Neural-network predictions (not simulated directly)

When Zn$_{2}$Ni$_{28}$AtAu in I4mm is calculated with ML-DFT (r2SCAN), the volume is 12 Å³/atom.
We ran ML-DFT (r2SCAN) on TlAg$_{23}$S$_{8}$F$_{8}$ in P1 and found that its volume is 18 Å³/atom.
We ran ML-DFT (r2SCAN) on ZrCu$_{30}$Sn$_{8}$Pd$_{2}$Au in Cc and found that its volume is 14 Å³/atom.
When ZrIr in P6$_{3}$/mmc is calculated with ML-DFT (r2SCAN), the volume is 19 Å³/atom.